Neural-network predictions for possibly hypothetical materials (not simulated directly)

crystal  symmetry  case  theory  remark  result
orthorhombic PbTiO<sub>3</sub>  Pbam, #55  -  ML-r²SCAN  -  mean linear thermal expansion at 300 K 10.0 ppm/K
tetragonal FeNi<sub>4</sub>O<sub>3</sub>  P4/mmm, #123  (104) surface plane  ML-r²SCAN  -  work function 4.37 eV
NaInSe<sub>2</sub>(10-14)/trigonal SiO<sub>2</sub>(10-11) interface, lattice match 3  -  -  ML-r²SCAN+rVV10  this method failed a lab check  work of separation 1.27 J/m²
amorphous Si-Al-Li-Ta-O (cation ratio Si:Al:Li:Ta = 35:34:25:6)  -  -  ML-r²SCAN  a learned potential made the glass  static dielectric constant 6.82
amorphous In41Zn40Fe19 oxide  -  -  ML-r²SCAN+rVV10  a learned potential made the glass  formation energy -1.74 eV/atom
BaSr4Mg3Br4N4  Aea2  at 300 K  ML-r²SCAN+rVV10  -  isotopically pure lattice thermal conductivity 2.11 W/(m K)
HgCeF6  Fm-3m  300 K  ML-r²SCAN  -  isotopically pure lattice thermal conductivity 1.46 W/(m K)
hexagonal GaN  P6<sub>3</sub>mc, #186  Si dopant on a Ga site  ML-DD-RSH-CAM  further charges may be stable  transition level above valence band (+1/0) 3.74 eV
orthorhombic Pd<sub>5</sub>Al<sub>2</sub>  Pnma, #62  -  ML-PBEsol  -  formation energy -0.73 eV per atom
monoclinic CaMn(AsO<sub>4</sub>)<sub>2</sub>  C2/m, #12  -  ML-r²SCAN+U and HSE06  -  static dielectric constant 12.0
orthorhombic Ba<sub>3</sub>Zn<sub>4</sub>Cu<sub>6</sub>Ge<sub>2</sub>Rh<sub>2</sub>  Cmcm, #63  -  ML-r²SCAN  -  plasma frequency 2.87 eV
hexagonal Zr<sub>2</sub>Ir<sub>3</sub>Zn  P6<sub>3</sub>/mmc, #194  (10-11) surface plane  ML-r²SCAN  -  work function 3.84 eV
orthorhombic Pb<sub>6</sub>CdTeO<sub>10</sub>  C222<sub>1</sub>, #20  (011) surface plane, from the bulk band edges  ML-r²SCAN  -  ionization potential 5.58 eV
amorphous Fe90B7Cu3  -  -  ML-r²SCAN  a learned potential made the glass  formation energy 0.11 eV/atom
orthorhombic GaHf<sub>3</sub>Y<sub>4</sub>  Pmmm, #47  -  ML-r²SCAN  -  plasma frequency 2.80 eV
W9Se13S17  P1  (100) surface, from the bulk band edges  ML-r²SCAN+rVV10  -  ionization potential 5.35 eV
AgMg2InS4  I-42m  N on S's site  ML-r²SCAN with HSE06 band edges  further charges may be stable  transition level above valence band (0/-1) 1.02 eV
Ir(110)–1L-PtS<sub>2</sub> interface  -  -  ML-r²SCAN+rVV10  -  unrelaxed work of separation 2.30 J/m²
tetragonal BaCu<sub>2</sub>O<sub>4</sub>  I4<sub>1</sub>/a, #88  -  ML-r²SCAN  without LO-TO splitting  highest zone-center phonon frequency 662 cm⁻¹
PdH/InGaP<sub>2</sub>(001) interface  -  -  ML-r²SCAN with HSE06 band edges  this method failed a lab check  electron barrier 0.88 eV
tetragonal LiTl<sub>2</sub>CrBr<sub>6</sub>  P-42m, #111  -  ML-r²SCAN+U+rVV10  -  hole mass 1.38 m_e
rhombohedral Ce<sub>2</sub>Al<sub>2</sub>Ge<sub>3</sub>  R-3m, #166  -  ML-r²SCAN  -  bulk modulus 68 GPa
Tl2MoF5  C2/c  -  ML-r²SCAN+U  without LO-TO splitting  highest zone-center phonon frequency 538 cm⁻¹
crystalline Mo3AlC4 on amorphous Al2O3  -  -  ML-r²SCAN  a learned potential made the glass; this method failed a lab check  effective work function 3.92 eV